Rough figures, taken from calculations and perturbed at random.

If approximate DFT (r2SCAN) is used for diffusion of interstitial bromine in SnO₂ (#136, rutile, charge state -1) (remark: In r2SCAN a form with the displaced host atom further from the guest, or the host further rearranged, lies up to 0.5 eV below the lowest compact form), the resulting migration barrier (along [0 0 1]) is 0.37 eV.
The migration barrier (in all three dimensions) obtained with approximate hybrid DFT (HSE06) for diffusion of interstitial sodium in Y₂O₃ (#206, bixbyite, charge state +1) is 0.6 eV.
At the approximate hybrid DFT (HSE06) level, the migration barrier (within the (0 0 1) plane) for diffusion of interstitial manganese in GaN (charge state +2, unpaired electrons: 5) is about 1.61 eV.
Our approximate DFT (r2SCAN) estimate of the migration barrier (in all three dimensions) for diffusion of interstitial iron in Ge (charge state 0, unpaired electrons: 2) (remark: The search reached its limit of time before it had tried every likely hop, so a lower path is likelier than usual; By the program's test, r2SCAN's top is a crossing of two electronic states, and not a smooth saddle) is 0.6 eV.
With the approximate DFT (r2SCAN) functional, the migration barrier (along [0 0 1]) for Si migration by the vacancy mechanism in SnO2 (P42/mnm, rutile, on Sn's site, paired with a vacancy of Sn, charge -4) works out to about 2.3 eV.
We consider diffusion of interstitial titanium in Y₃Al₅O₁₂ (#230, garnet, charge state +4) (remark: In r2SCAN a form with the displaced host atom further from the guest, or the host further rearranged, lies up to 0.2 eV below the lowest compact form), for which the approximate DFT (r2SCAN) migration barrier (in all three dimensions) is about 1.62 eV.
Our approximate DFT (r2SCAN) estimate of the migration barrier (along [1 1 0]) for B migration by the vacancy mechanism in TiSi2 (Fddd, C54, on Si's site, paired with a vacancy of Si) is about 0.8 eV.
Going by approximate DFT (r2SCAN), the migration barrier (in all three dimensions) for B migration by the interstitial mechanism in ZrN (Fm-3m, rock-salt) should be about 2.26 eV.
Based on approximate hybrid DFT (HSE06), the migration barrier (in all three dimensions) for diffusion of interstitial manganese in ZnSe (charge state +2, unpaired electrons: 5) is estimated at 0.63 eV.
The value we adopt for the approximate hybrid DFT (HSE06) migration barrier (in all three dimensions) of diffusion of silicon-site aluminum via silicon vacancies in Si (charge state -1) (remark: In r2SCAN, at the lowest form, the triplet lies only +0.06 eV from the closed shell before it relaxes, and it has a path only in the smaller cell) is about 1.6 eV.
The approximate hybrid DFT (HSE06) result for the migration barrier (in all three dimensions) of diffusion of yttrium-site calcium via yttrium vacancies in Y₂O₃ (#206, bixbyite, charge state -4) (remark: The guest and the vacancy have formal charges of one sign, so they may repel, and be kept together only by the definition) is 2.76 eV.
